amorphous SiO2/HfO2 with a mixed-oxide dipole layer (50% Ce, 50% Na) by ML-DFT (r2SCAN) (remark: a learned potential made the glass; this method failed a lab check; the HfO2 is largely crystalline) => Vth change -0.973 V
amorphous SiO2/HfO2 with a mixed-oxide dipole layer (50% Pb, 50% Sr) by ML-DFT (r2SCAN) (remark: a learned potential made the glass; this method failed a lab check; the HfO2 is largely crystalline) => Vth change -1.103 V
amorphous SiO2/HfO2 stack with an oxide layer whose cations are 50% cerium and 50% cesium at a combined areal density of 3.6×10¹⁴ cm⁻² by ML-DFT (r2SCAN) (remark: a learned potential made the glass; this method failed a lab check; the HfO2 is largely crystalline) => Vth change -1.010 V
amorphous SiO2/HfO2 stack with an oxide layer whose cations are 50% magnesium and 50% lutetium at a combined areal density of 10.9×10¹⁴ cm⁻² by ML-DFT (r2SCAN) (remark: a learned potential made the glass; this method failed a lab check; the HfO2 is largely crystalline) => Vth change -0.283 V
amorphous SiO2/HfO2 stack with an oxide layer whose cations are 50% germanium and 50% cerium at a combined areal density of 10.9×10¹⁴ cm⁻² by ML-DFT (r2SCAN) (remark: a learned potential made the glass; this method failed a lab check; the HfO2 is largely crystalline) => Vth change -0.404 V
amorphous SiO2/HfO2 with an oxide layer of 75% U and 25% Ta by ML-DFT (r2SCAN) (remark: a learned potential made the glass; this method failed a lab check; the HfO2 is largely crystalline) => Vth change -0.260 V
amorphous SiO2/HfO2 with a mixed-oxide dipole layer (75% Tl, 25% Ba) by ML-DFT (r2SCAN) (remark: a learned potential made the glass; this method failed a lab check; the HfO2 is largely crystalline) => Vth change -1.244 V
amorphous SiO2/HfO2 with a mixed-oxide dipole layer (75% Mo, 25% Pr) by ML-DFT (r2SCAN) (remark: a learned potential made the glass; this method failed a lab check; the HfO2 is largely crystalline) => Vth change -0.357 V
amorphous SiO2/HfO2 with a mixed-oxide dipole layer (75% Pm, 25% La) by ML-DFT (r2SCAN) (remark: a learned potential made the glass; this method failed a lab check; the HfO2 is largely crystalline) => Vth change -0.580 V
amorphous SiO2/HfO2 with a mixed-oxide dipole layer (50% Ho, 50% P) by ML-DFT (r2SCAN) (remark: a learned potential made the glass; this method failed a lab check; the HfO2 is largely crystalline) => Vth change -0.303 V
amorphous SiO2/HfO2 with an oxide layer of 50% Ag and 50% Ce, at 3.6×10¹⁴ cations/cm² by ML-DFT (r2SCAN) (remark: a learned potential made the glass; this method failed a lab check; the HfO2 is largely crystalline) => Vth change -0.673 V
amorphous SiO2/HfO2 with an oxide layer of 75% Na and 25% Ba by ML-DFT (r2SCAN) (remark: a learned potential made the glass; this method failed a lab check; the HfO2 is largely crystalline) => Vth change -1.575 V
amorphous SiO2/HfO2 with a mixed-oxide dipole layer (75% Ga, 25% Pr) by ML-DFT (r2SCAN) (remark: a learned potential made the glass; this method failed a lab check; the HfO2 is largely crystalline) => Vth change -0.135 V
amorphous SiO2/HfO2 with an oxide layer of 75% Ge and 25% Rb by ML-DFT (r2SCAN) (remark: a learned potential made the glass; this method failed a lab check; the HfO2 is largely crystalline) => Vth change -0.700 V
amorphous SiO2/HfO2 with a mixed-oxide dipole layer (75% Ta, 25% Ba) by ML-DFT (r2SCAN) (remark: a learned potential made the glass; this method failed a lab check; the HfO2 is largely crystalline) => Vth change -0.550 V
amorphous SiO2/HfO2 with an oxide layer of 50% Sc and 50% Ta by ML-DFT (r2SCAN) (remark: a learned potential made the glass; this method failed a lab check; the HfO2 is largely crystalline) => Vth change -0.094 V
amorphous SiO2/HfO2 with an oxide layer of 50% Sr and 50% Th by ML-DFT (r2SCAN) (remark: a learned potential made the glass; this method failed a lab check; the HfO2 is largely crystalline) => Vth change -0.797 V
amorphous SiO2/HfO2 with a mixed-oxide dipole layer (50% Mo, 50% La) by ML-DFT (r2SCAN) (remark: a learned potential made the glass; this method failed a lab check; the HfO2 is largely crystalline) => Vth change -0.439 V
amorphous SiO2/HfO2 with a mixed-oxide dipole layer (75% Tc, 25% Gd) by ML-DFT (r2SCAN) (remark: a learned potential made the glass; this method failed a lab check; the HfO2 is largely crystalline) => Vth change -0.258 V
a-SiO2/CeO_x/a-HfO2 (3.6×10¹⁴ Ce atoms/cm² in the interlayer) by ML-DFT (r2SCAN) (remark: a learned potential made the glass; this method failed a lab check; the HfO2 is largely crystalline) => Vth change -0.486 V
amorphous SiO2/HfO2 with a mixed-oxide dipole layer (75% Ba, 25% Ag) by ML-DFT (r2SCAN) (remark: a learned potential made the glass; this method failed a lab check; the HfO2 is largely crystalline) => Vth change -1.344 V
amorphous SiO2/HfO2 with a mixed-oxide dipole layer (50% Th, 50% Br) by ML-DFT (r2SCAN) (remark: a learned potential made the glass; this method failed a lab check; the HfO2 is largely crystalline) => Vth change -0.670 V
amorphous SiO2/HfO2 with a mixed-oxide dipole layer (50% Pb, 50% W) by ML-DFT (r2SCAN) (remark: a learned potential made the glass; this method failed a lab check; the HfO2 is largely crystalline) => Vth change -0.580 V
amorphous SiO2/HfO2 with a mixed-oxide dipole layer (75% W, 25% Ti) by ML-DFT (r2SCAN) (remark: a learned potential made the glass; this method failed a lab check; the HfO2 is largely crystalline) => Vth change -0.191 V